Estimated by a model fitted to DFT

4H-carborundum, Y(Si)–Sc(Si) pair / ML-HSE06 / binding energy (positive if they attract) (Sc_Si(0) + Y_Si(0) → Sc_Si–Y_Si(0)) 0.22 eV